non-crystalline S0.53As0.22Te0.16Si0.09
functional: ML-r²SCAN+D3
remark: a learned potential made the glass
formation energy per atom (ΔEf): -0.2 eV atom⁻¹

non-crystalline silicon scandium lanthanum aluminum oxynitride (Sc/(Si+Sc+La+Al) = 0.26, La/(Si+Sc+La+Al) = 0.13, Al/(Si+Sc+La+Al) = 0.07, N/(N+O) = 0.31)
functional: ML-DFT (r2SCAN)
remark: a learned potential made the glass
formation energy per atom (ΔEf): -2.6 eV atom⁻¹

non-crystalline Te0.4Se0.26Si0.2Ge0.14
functional: ML-r²SCAN+D3
remark: a learned potential made the glass
formation energy per atom (ΔEf): -0.1 eV atom⁻¹

non-crystalline Al0.63Si0.37O1.69
functional: ML-DFT (r2SCAN)
remark: a learned potential made the glass
formation energy per atom (ΔEf): -3.0 eV atom⁻¹

amorphous Y54Si46 oxide
functional: ML-DFT (r2SCAN)
remark: a learned potential made the glass
formation energy per atom (ΔEf): -3.4 eV atom⁻¹

amorphous Sb57Ta35Al8 oxynitride with 17% N
functional: ML-DFT (r2SCAN)
remark: a learned potential made the glass
formation energy per atom (ΔEf): -2.0 eV atom⁻¹

non-crystalline Ge0.57S0.28Se0.15
functional: ML-r²SCAN+D3
remark: a learned potential made the glass
formation energy per atom (ΔEf): -0.1 eV atom⁻¹

amorphous Sb65Sr17Y12La6 oxide
functional: ML-DFT (r2SCAN)
remark: a learned potential made the glass
formation energy per atom (ΔEf): -2.3 eV atom⁻¹